crystal	symmetry	case	functional	remark	result
Sc3Ti2Si3	P63/mcm, no. 193	-	ML-DFT-r2SCAN	-	bulk elastic modulus 110 GPa
amorphous 49.1ZnO-22.7Al2O3-28.2SnO2 (mol%)	-	-	ML-r2SCAN+rVV10	a learned potential made the glass	Young's modulus 123 GPa
Sr2AgInAs2H2	P-4m2	(112) surface, from the bulk band edges	ML-DFT-HSE06	-	VBM depth below vacuum 4.2 eV
amorphous Al91Sc9 oxynitride with 58% N	-	-	ML-r2SCAN with HSE06's shift	a learned potential made the glass; this method failed a lab check	estimated Tauc-plot optical bandgap 4.1 eV
face-centered cubic Rh (100)/cubic Pr2O3 (100)	-	-	ML-r2SCAN+rVV10 with HSE06 band edges	this method failed a lab check; 4f levels left out	n-SBH 2.4 eV
Sc3In–SiGe (001) interface	-	-	ML-r2SCAN with HSE06 band edges	this method failed a lab check	n-SBH 0.3 eV
CsBa2ScSnC9N	P4mm, no. 99	-	ML-DFT-r2SCAN	-	ΔEf -0.3 eV per atom
C9H7ITc2O	P-1, no. 2	-	ML-r2SCAN+rVV10	-	average electron effective mass 8 m_0
amorphous 67.4SiO2-25.7WO3-7B2O3 (mol%)	-	-	ML-r2SCAN+rVV10	a learned potential made the glass	Young's modulus 46 GPa
Ba2MgSi2O7	P-421m	Al on Si's site	ML-DFT-HSE06	further charges may be stable	acceptor ionization energy (0/-) 1.3 eV
LiLaNdGd3SbO10	P-1, no. 2	V_O defect, in the growth that favours it most	ML-r2SCAN with HSE06 band edges	further charges may be stable	E_form (EF at midgap) 2.1 eV
PbSnO3/SrTiO3 on PrScO3(001)	-	-	an ML model of a dielectric-dependent hybrid with spin–orbit coupling	this method failed a lab check	conduction band step from PbSnO3 to SrTiO3 0.0 eV
dipotassium selenide	Fm-3m, no. 225	F_Se defect	ML-DD-RSH-CAM	further charges may be stable	(+/0) thermodynamic transition level above the valence band edge 3.5 eV
a-Al0.8Si0.2O0.903N0.465	-	-	ML-r2SCAN with HSE06's shift	a learned potential made the glass; this method failed a lab check	estimated Tauc-plot optical bandgap 4.9 eV
AlxGa1−xSb (x = 0.125)–In0.125Al0.875As0.125Sb0.875 heterointerface, pseudomorphic on InAs(001)	-	-	ML-HSE06 with spin–orbit coupling	this method failed a lab check	conduction band step from Al0.125Ga0.875Sb to In0.125Al0.875As0.125Sb0.875 0.3 eV
LaTiSbS6(0001) surface	P312, no. 149	from the bulk band edges	ML-DFT-r2SCAN	-	VBM depth below vacuum 6.5 eV
tetragonal Sr3SiO5 (110) covered by orthorhombic Si2N2O (110)	-	-	ML-r2SCAN+rVV10 with HSE06 band edges	-	valence band step from Sr3SiO5 to Si2N2O -1.1 eV
Ba3Zr/a-SiO2 interface	-	-	ML-DFT-r2SCAN	a learned potential made the glass	ideal work of separation with unrelaxed surfaces 2.9 J/m²
amorphous Si81Zr10P9 oxide	-	-	ML-r2SCAN+rVV10	a learned potential made the glass	formation energy -3.0 eV per atom
a-Si79C6H15 (density 2.258 g/cm³)	-	-	ML-DFT-r2SCAN	a learned potential made the glass	εs 16
scandium(III) oxide	C2/m, no. 12	N_O defect	ML-r2SCAN with HSE06 band edges	further charges may be stable	acceptor ionization energy (0/-) 1.7 eV
a-Ge22La14Se64	-	-	ML-DFT-r2SCAN	a learned potential made the glass	εs 13
Zn0.6875Mg0.3125S0.1875Se0.8125–Pd heterointerface, pseudomorphic on GaAs(110)	-	-	ML-HSE06 with spin–orbit coupling	this method failed a lab check	valence band step from Pd to Zn0.6875Mg0.3125S0.1875Se0.8125 -0.7 eV
P63/mmc Mo2GaC(0001) on P4/nmm AgLaOS(102), fit 2	-	-	ML-r2SCAN+rVV10 with HSE06 band edges	this method failed a lab check	n-SBH 0.5 eV